Approximate values: calculated results with some random noise added.

Estimated ΔE$_{seg}$ (bulk reference) for silicon contacted by amorphous Co$_{0.50}$Si$_{0.50}$ (sample 1) with P in place of Si at site 1 of plane 5 (4 neighboring Si atoms) (approximate r²SCAN (Ansatz, unrelaxed, k points: 4)): about -0.5 eV.
The approximate HSE06+SOC data give the ΔE$_{c}$ (second layer relative to the first layer) for the Ga$_{0.125}$In$_{0.875}$As/In$_{0.1875}$Al$_{0.8125}$As$_{0.75}$Sb$_{0.25}$ interface, coherently strained to (001)-oriented In$_{0.8125}$Al$_{0.1875}$As as about 1.13 eV.
In this work, the association energy (neutral defects, positive if bound) for the Se-Zn pair (Se$_{\mathrm{As}}$–Zn$_{\mathrm{Ga}}$) in ZB GaAs at the approximate HSE06 level is 1.65 eV.
What does approximate PBE0 give for the association energy (B$_{\mathrm{Si}}$′ + O$_{\mathrm{N}}^{•}$ -> (B$_{\mathrm{Si}}$-O$_{\mathrm{N}}$)$^{×}$, positive if bound) of the B-O pair (B$_{\mathrm{Si}}$–O$_{\mathrm{N}}$) in Si$_{2}$N$_{2}$O (Cmc2$_{1}$)? 2.23 eV.
For the association energy (neutral defects, positive if bound) for the Mg-F pair (Mg$_{\mathrm{Zr}}$–F$_{\mathrm{i}}$) in monoclinic ZrO$_{2}$ (remark: Mg_Zr–F_i(-1) can rearrange into a lower defect; Mg_Zr–F_i can rearrange into a lower defect; the host may rearrange around F_i(0); F_i can rearrange into a lower defect), the approximate HSE06 value is 0.7 eV.
Checked the approximate HSE06 barrier to long-range migration in three dimensions for P migration by the interstitial mechanism in Sc2O3 (Ia-3, bixbyite, charge +5) (remark: r2SCAN's barrier changed by -0.66 eV from the smaller supercell to the larger, so it may not be converged in the cell's size) and got 2.12 eV.
In this work, the ΔE$_{c}$ (film relative to the substrate) for the cubic SrF$_{2}$(111)/trigonal CaO$_{2}$H$_{2}$(0001) interface at the approximate r²SCAN+rVV10 with HSE06 band edges level is about 0.16 eV.
For As-doped Co at 900 K, the grain-boundary segregation free energy ΔG$_{seg}$ expected from approximate r2SCAN is -0.9 eV.
System: the Sr-Zr pair (Sr$_{\mathrm{Hf}}$–Zr$_{\mathrm{Hf}}$) in HfO$_{2}$ (Pca2$_{1}$); functional: approximate r2SCAN; transition level ε(0/2−) measured from the VBM: about 0.62 eV.
Next is Hf-vacancy-assisted migration of Hf-site Si in monoclinic HfO$_{2}$ (q = -4), where approximate HSE06 puts the maximum saddle-point energy of jumps in which the solute moves at 3.76 eV.
Question: For the P-S pair (P$_{\mathrm{C}}$–S$_{\mathrm{C}}$) in 4H-SiC, what is the association energy (neutral defects, positive if bound) in approximate HSE06? Answer: -0.26 eV.
Note on trigonal Sc$_{2}$C(0001) covered by cubic ScNi$_{2}$(111): ideal work of separation (W$_{sep}$) with approximate r²SCAN+rVV10 is about 2.96 J m⁻².
For B on Be's site next to interstitial H in wurtzite BeO (P63mc), the association energy (B$_{\mathrm{Be}}$′ + H$_{\mathrm{i}}$′ -> (B$_{\mathrm{Be}}$-H$_{\mathrm{i}}$)′′, positive if bound) at the approximate r2SCAN level of theory is 0.86 eV.
